Rough figures, taken from calculations and perturbed at random

We ran approximate r2SCAN on the sulfur–vacancy pair moving on the oxygen sublattice in wurtzite BeO in P63mc, No. 186 (neutral) (remark: At the highest saddle the closed shell isn't the lowest electronic state) and found that its E_mig within the (0 0 1) plane is 5.59 eV.
When F on O's site next to Sr on La's site in rhombohedral LaAlO3 in R-3c is calculated with approximate HSE06, the pairing energy (neutral defects, energy released on pairing) is 5.44 eV.
When the Zr_Al–Ti_Al pair in α-Al2O3 is calculated with approximate HSE06, the E(-1/-2) - E_VBM is 7.82 eV.
When the boron–vacancy pair moving on the lanthanum sublattice in hexagonal La2O3 in P-3m1, No. 164 (-3 charge state) is calculated with approximate r2SCAN, the E_mig within the (0 0 1) plane is 1.14 eV.
We ran approximate HSE06 on the Sr_Hf–F_O pair in monoclinic ordered Hf0.5Zr0.5O2 in Pc, No. 7 (an ordered alloy) (remark: the host may rearrange around F_O–Sr_Hf(+2); the host may rearrange around Sr_Hf(+1)) and found that its pairing energy (F_O[+1] + Sr_Hf[+1] → (F_O–Sr_Hf)[+2], energy released on pairing) is 0.34 eV.
We ran approximate r2SCAN on the silver–vacancy pair moving on the tantalum sublattice in rock-salt TaC in Fm-3m, No. 225 (remark: The lowest form has the vacancy as far from the guest as the definition allows, so they may repel, and be kept together only by the definition) and found that its migration barrier in all three dimensions is 4.56 eV.
We ran approximate HSE06 on the V_Ge–S_Ge pair in diamond-cubic Ge in Fd-3m, No. 227 and found that its E(0/-1) - E_VBM is -0.21 eV.
When the Ti_Ga–C_O pair in monoclinic Ga2O3 is calculated with approximate HSE06 (remark: the host may rearrange around C_O(+2)), the pairing energy (C_O[+2] + Ti_Ga[+1] → (C_O–Ti_Ga)[+3], energy released on pairing) is -0.57 eV.
We ran approximate HSE06 on the Ga_Si–Ga_Si pair in quartz (SiO2) in P3221, No. 154 and found that its E(-1/-2) - E_VBM is 3.46 eV.
We ran approximate HSE06 on the point defect V_N in hexagonal GaN and found that its E(+3/+1) - E_VBM is 0.69 eV.
When the V_O–As_Ge pair in tetragonal GeO2 is calculated with approximate HSE06, the pairing energy (Fermi level in the middle of the gap, energy released on pairing) is 0.19 eV.
When Pt migration by the interstitial mechanism in Si in Fd-3m (diamond-cubic, charge 0) is calculated with approximate HSE06, the migration barrier in all three dimensions is 0.28 eV.